Output of a DFT surrogate for known or invented materials.

According to ML-r2SCAN, the (111) surface of CoSb7Rh3C2 [P4mm] has a vacuum work function of 4.6 eV.

According to ML-r²SCAN+rVV10, Ca(111) on SnO2(101) (rutile structure) (remark: this method failed a lab check) has an ideal work of separation (W_sep) of 3.7 J/m².